CsBa2Mn2F11 [I4/mmm], (1 0 1) surface plane, from the bulk band edges by ML-HSE06 hybrid DFT => ionisation energy 6.79 eV
amorphous Te36P4Se60 by ML-r²SCAN+rVV10 (remark: a learned potential made the glass) => Young's modulus (Y) 15.6 GPa
PZT 80/20 [Cm] by ML-r2SCAN meta-GGA => hole effective mass mp* 0.83 m_e
LiInTe2 [P-3m1], (0001) surface by ML-r2SCAN meta-GGA => workfunction 4.15 eV
KHgPo2SbTe5Se6 [P-31m] by ML-r2SCAN meta-GGA => rigidity modulus 11.4 GPa
Ag2HgThS4 [Pmn21], Mg on Hg's site, in the growth that favours it most by ML-r²SCAN+rVV10 with HSE06 band edges (remark: further charges may be stable) => formation energy with the Fermi level at midgap 0.05 eV
NaCaMgFeGe4O12 [P-3] by ML-r²SCAN+U (remark: without LO-TO splitting) => highest phonon wavenumber at q = 0 (without LO–TO splitting) 876 1/cm
Ba3V2O8(0001)/CoAsS(010) heterojunction by ML-r²SCAN+rVV10 with HSE06 band edges => valence-band edge of the film above that of the substrate 0.18 eV